A fitted model's guesses for real and hypothetical materials

ML-r2SCAN+rVV10 predicts that the SrO(110) (rock salt structure)–Sr(111) interface (remark: this method failed a lab check) has a separation work of 1.2 J/m². ML-r2SCAN gives SnMg$_2$S$_4$ (No. 136) an effective mass of a hole (m*$_h$) of 1.3 m0. ML-r2SCAN with HSE06's shift predicts that amorphous Si53Ta47 oxide (remark: a learned potential made the glass; this method failed a lab check) has an estimated E$_{Tauc}$ of 5.1 eV. ML-r2SCAN+rVV10 predicts that the (001) surface of Y2BC2 (I4/mmm) has a WF of 3.0 eV. ML-r2SCAN gives CoSe$_2$ (No. 58) an estimated VBM–CBM gap of 0.0 eV. ML-r2SCAN+U predicts that AgCrTiB$_2$S$_5$ (No. 9) (remark: without LO-TO splitting) has a highest phonon wavenumber at q = 0 (without LO–TO splitting) of 809 cm⁻¹. ML-r2SCAN+U gives the (001) surface of ScBiO3 (Pnma) an ionization potential of 5.4 eV. ML-r2SCAN gives melt-quenched amorphous Bi$_{0.57}$Ga$_{0.32}$P$_{0.11}$O$_{1.61}$ (remark: a learned potential made the glass) a DC dielectric constant of 19. ML-r2SCAN predicts that the Ag$_5$Sc$_4$Ca (110) surface (No. 123) has a WF of 3.5 eV. ML-r2SCAN+rVV10 gives La$_2$Ge$_2$Bi (No. 20) an estimated VBM–CBM gap of 0.0 eV. ML-r2SCAN, quasi-harmonic to first order predicts that Ga$_2$Tc$_3$TaC$_2$ (No. 156) has a r2SCAN-calculated average linear thermal expansivity at room temperature of 7 ppm/K. ML-r2SCAN predicts that SiO$_2$/HfO$_2$ (amorphous, oxide dipole layer with Ta/Mo = 75/25) (remark: a learned potential made the glass; this method failed a lab check; the HfO2 is largely crystalline) has a V$_{th}$ shift of -0.29 V.